* Pd2 Sb1 Te2 (#194), (20-21) face: ML-r2SCAN meta-GGA E_vac − E_F 4.82 eV
* BiAlO3 (Pna21), at 300 K: ML-r2SCAN meta-GGA k_L (no isotope scattering) 2.70 W/mK
* CaCo6Sb4 (P-4m2), (111) surface: ML-r2SCAN meta-GGA E_surf 0.97 J/m2
* YNi in contact with CdS(000-1): ML-r2SCAN meta-GGA interfacial energy σ -2.29 J/m2